Properties predicted by machine learning (not simulated directly)

Compound, Space group, Theory, Interband ε2 at 0.75 eV
Zr4BiPbO12, Cmcm, ML-r2SCAN+rVV10, 0.200